{"formula": "Cd2Ti3O8", "sg": "C2/m, monoclinic", "case": "(001) surface, from the bulk band edges", "xc": "ML-r²SCAN", "ionization potential [eV]": 6.60}
{"formula": "Cs2V5O13", "sg": "I4mm", "xc": "ML-r2SCAN+U and HSE06", "high-frequency dielectric constant": 3.22}
{"formula": "a-Si–Sc–Y–O–N (24.8 at.% Si, 7.7 at.% Sc, 4 at.% Y, 56.6 at.% O and 7 at.% N)", "xc": "ML-r²SCAN", "remark": "a learned potential made the glass", "formation energy [eV/atom]": -2.93}
{"formula": "P-3m1 Ge2As2Te5(0001) on P42/nmc ZrO2(001)", "xc": "ML-r2SCAN+rVV10 with HSE06 band edges", "valence-band offset (Ge2As2Te5 minus ZrO2) [eV]": 3.86}